# Neural-network predictions for real and hypothetical materials (not simulated directly)

ML-r2SCAN run on CuSe₂/Si(110) interface finished: interface energy per unit area = 0.05 J/m²
ML-r2SCAN+rVV10 run on C₁₄H₂₀Br₄N₂O₄U [P1̄, triclinic] finished: predicted band gap Eg = 2.25 eV
ML-r2SCAN run on MgSr₄O₅ [I4̄, tetragonal], temperature: 300 K finished: κL (isotopically pure) = 4.7 W/(m·K)
ML-r2SCAN+rVV10 run on HgRa₃Te₄ [I4̄2m, tetragonal], (102) surface plane finished: IP = 4.45 eV
ML-r2SCAN+U run on Fe₂W₂MoO₁₂ [P2₁/c, monoclinic], (021) surface plane finished: γ_surf = 0.45 J/m²
ML-r2SCAN with HSE06's shift run on non-crystalline Nb₀.₇₆Ta₀.₁₅Hf₀.₀₉O₂.₄₅₅ (remark: a learned potential made the glass; this method failed a lab check) finished: predicted optical band gap (Tauc) = 4.21 eV
ML-r2SCAN run on Zn₃Sn [Pm3̄m, cubic] finished: G = 10.6 GPa
ML-r2SCAN with HSE06 band edges run on YIn/Ge(001) interface (remark: this method failed a lab check) finished: φBn = 0.29 eV
ML-r2SCAN+rVV10 run on Al(111)/monolayer PdSe₂ finished: unrelaxed separation energy per unit area = 2.28 J/m²
ML-r2SCAN run on copper containing dissolved iodine at 850 kelvin finished: ΔG_seg at grain boundaries = -1.26 eV
ML-r2SCAN+rVV10 run on non-crystalline Ge₁₂S₆Se₈₂ (remark: a learned potential made the glass) finished: Young modulus = 12.0 GPa
ML-r2SCAN run on Er₃RhZn₂ [P3̄m1, trigonal] (remark: 4f levels left out) finished: predicted band gap Eg = 0.00 eV
ML-r2SCAN run on Ba₃HfAu₅ [Pnma, orthorhombic] finished: K0 = 47.8 GPa
ML-r2SCAN with HSE06 band edges run on NbB on Ge(111) (remark: this method failed a lab check) finished: φBn = 0.59 eV
ML-r2SCAN+rVV10 with HSE06 band edges run on monolayer ZrS3 on Sn(101) (remark: this method failed a lab check) finished: φBn = 0.10 eV
ML-r2SCAN run on LaZnIn5 [P4/mmm], (110) surface finished: γ_surf = 0.64 J/m²
ML-r2SCAN+U run on La₂Ni₂O₅ [C2/c, monoclinic], neutral O vacancy, O-rich growth conditions finished: defect formation energy = 4.11 eV
ML-HSE06+SOC run on In₀.₃₁₂₅Al₀.₃₇₅Ga₀.₃₁₂₅As/GaP₀.₁₈₇₅As₀.₈₁₂₅ interface, pseudomorphic on In₀.₁₂₅Ga₀.₈₇₅As(001) (remark: this method failed a lab check) finished: Ec(GaAs₀.₈₁₂₅P₀.₁₈₇₅) - Ec(In₀.₃₁₂₅Al₀.₃₇₅Ga₀.₃₁₂₅As) = 0.00 eV
ML-r2SCAN run on La₂Hg₅Ga₃ [Cmmm, orthorhombic], (010) surface plane finished: adsorption energy of CO calculated with the r²SCAN functional = -0.41 eV
ML-HSE06+SOC run on In0.375Ga0.625As0.125Sb0.875/Cd0.4375Mg0.5625S0.6875Se0.3125 on GaSb(001) (remark: this method failed a lab check) finished: Ec(Cd₀.₄₃₇₅Mg₀.₅₆₂₅S₀.₆₈₇₅Se₀.₃₁₂₅) - Ec(In₀.₃₇₅Ga₀.₆₂₅As₀.₁₂₅Sb₀.₈₇₅) = 0.16 eV
ML-r2SCAN run on VP₂O₇ [C2/c, monoclinic], (421̄) surface plane finished: IP = 7.25 eV
ML-r2SCAN run on tantalum nitride [P6̄m2, hexagonal], (112̄0) surface plane finished: γ_surf = 3.41 J/m²
ML-r2SCAN run on a-Co₅₇Ti₄₃ (3.016 g/cc) (remark: a learned potential made the glass) finished: static relative permittivity = 16.9
ML-r2SCAN run on La₂Mg₆Fe₃Cu₃ [Cm, monoclinic] (remark: without LO-TO splitting) finished: maximum zone-center phonon frequency (no LO-TO splitting) = 296 1/cm